Approximate values: calculated results with some random noise added.

We report the approximate r²SCAN+rVV10 with HSE06 band edges conduction band offset Ec(BaNb2O6) − Ec(LaCuO2) for the orthorhombic BaNb2O6(001)/rhombohedral LaCuO2(01-12) heterojunction as -1.04 eV.
The entry for the interface between Fe and Ge(110) records the approximate r²SCAN with HSE06 band edges φBn as 0.44 eV.
The approximate HSE06 hybrid DFT prediction for the (0/−1) acceptor level above the valence band of B on Al's site next to Y on Al's site in wurtzite AlN (P63mc) is 5.2 eV.
For the N-on-As substitutional defect at the interface of Al0.25Ga0.75As on (001)-oriented GaAs (1.56×10¹⁴/cm²), the approximate r2SCAN meta-GGA change in band lineup (Al0.25Ga0.75As minus GaAs) is 0.01 eV.
Note on a complex of an Al dopant on a Sn site and an O-site vacancy (Al_{Sn}–V_{O}) in rutile SnO2 (P42/mnm): pair binding energy for neutral pair from neutral constituents (positive means attraction) with approximate HSE06 hybrid DFT is 2.5 eV.
Within the approximate r2SCAN meta-GGA approximation, the most negative segregation energy for Y in hcp Co at 650 K takes the value -1.34 eV.
In the case of a complex of a C dopant on an O site and a Cl dopant on an O site (C_{O}–Cl_{O}) in α-Al2O3 (R-3c) (remark: C_O–Cl_O(+5) may not be converged; C_O–Cl_O(+4) may not be converged; the host may rearrange around C_O–Cl_O(+4); the host may rearrange around C_O–Cl_O(+5)), the (+5/+4) transition level above the valence band from approximate r2SCAN meta-GGA is 0.4 eV.
Turning to a complex of a S dopant on an O site and a Ga interstitial (S_{O}–Ga_{i}) in beta-Ga2O3 (remark: S_O–Ga_i(+5) may not be converged), the approximate HSE06 hybrid DFT metastable (+5/+4) transition level below the conduction band amounts to about 2.52 eV.
Property: most negative segregation energy; system: fluorine in platinum at 600 K; approximate r2SCAN meta-GGA value: about -0.97 eV.
Approximate r²SCAN+rVV10 with HSE06 band edges puts the valence band offset Ev(Nb2Se9) − Ev(MoS2) for the triclinic Nb2Se9(010)/rhombohedral MoS2(0001) heterojunction at -0.2 eV.
